Approximate values from a learned model (not calculations):

ML-r2SCAN+U predicts that monoclinic FeGdBa<sub>2</sub>O<sub>5</sub> (No. 14) (T = 300 K) has a κ<sub>L</sub>,c of 1.7 W m⁻¹ K⁻¹. ML-r²SCAN gives monoclinic ZnGd<sub>2</sub>GeO<sub>6</sub> (No. 4) (T = 300 K) a κ<sub>L</sub>,c of 3.4 W m⁻¹ K⁻¹. ML-r²SCAN gives trigonal TcPtSrO<sub>6</sub> (No. 149) (T = 300 K) a κ<sub>L</sub>,c of 2.6 W m⁻¹ K⁻¹. ML-r²SCAN predicts that monoclinic MnTiN<sub>2</sub> (No. 14) (T = 300 K) has a κ<sub>L</sub>,c of 17 W m⁻¹ K⁻¹.